Surrogate-model predictions for known or invented materials:

Calculations on Ba1 Ca2 O7 Te2 [#5] with ML-r2SCAN yield a formation energy from the elements of -2.26 eV atom⁻¹.
Calculations on SrMoSe3 (strontium molybdenum selenide) [#156] with ML-r2SCAN+U yield a formation energy from the elements of -1.16 eV atom⁻¹.
With ML-r2SCAN+rVV10, we obtain for Cl2 Cs2 I4 Nb1 [#139] a formation energy from the elements of -1.48 eV atom⁻¹.
Calculations on SrLuMgZrCu2 [P-62m] with ML-r2SCAN yield a formation energy from the elements of -0.04 eV atom⁻¹.